Neural-network predictions (not simulated directly)

When amorphous Si–Mg–O–N (28.3 at.% Si, 13.3 at.% Mg, 35.6 at.% O and 22.8 at.% N) is calculated with an ML model of a learned potential, the specific mass is 2.74 g/cm^3. We ran ML-r2SCAN with HSE06's shift on amorphous Si39As25Se36 (remark: a learned potential made the glass; this method failed a lab check) and found that its predicted optical gap E_opt from Tauc extrapolation is 1.79 eV. We ran ML-DFT-r2SCAN on hexagonal SrRuAs [P6_3/mmc] and found that its bulk resistivity at room temperature is 42.2 micro-ohm cm. We ran ML-r2SCAN+U and HSE06 on rhombohedral Na8Y3Bi3Mo2O16 [R3m] and found that its static relative permittivity is 13.8. When triclinic K10MoAs14O3SI2 [P1] is calculated with ML-DD-r2SCANH with spin-orbit coupling, the predicted bandgap energy is 1.98 eV. We ran ML-DFT-r2SCAN on cubic YSb [Fm-3m] and found that its E_f is -1.41 eV per atom. When a tetragonal Rb2PdSi5S12(110) slab [I4/mcm] is calculated with ML-DFT-r2SCAN, the ionisation energy is 4.84 eV. When rhombohedral Cs7RhF12 [R-3] is calculated with ML-DFT-r2SCAN, the E_f is -2.55 eV per atom. When interstitial H in CsMg2BiTe [Pnma] is calculated with an ML model of the study of a defect (r2SCAN, against HSE06's band edges) (remark: further charges may be stable), the defect formation energy at mid-gap under the most favorable growth conditions is 1.28 eV. When Y2BiGe [P21/m] is calculated with ML-DFT-r2SCAN, the predicted bandgap energy is 0.00 eV. We ran ML-RPBE on a cubic SmLi4Te(111) slab [F-43m] and found that its RPBE ΔE_ads(*Cl) is -2.73 eV. When a film of TiTc(100) on rhombohedral MoS2(0001) is calculated with ML-r2SCAN+rVV10 (remark: this method failed a lab check), the ideal work of separation (W_sep) is 2.32 J/m2. We ran ML-r2SCAN+U on KMnVO4 [R-3] and found that its E_f is -2.33 eV per atom. When the Nb interstitial in orthorhombic HfO2 [Pnma] is calculated with ML-r2SCAN with HSE06 band edges (remark: further charges may be stable), the trap level E_t − E_v (+/0) is 3.92 eV. When orthorhombic HfZr2SiO8 [Fmm2] is calculated with ML-DFT-HSE06, the static relative permittivity is 20.2. We ran ML-r2SCAN+rVV10 on monoclinic Cd2Ga3P3Se2 [C2] and found that its incompressibility is 71 GPa.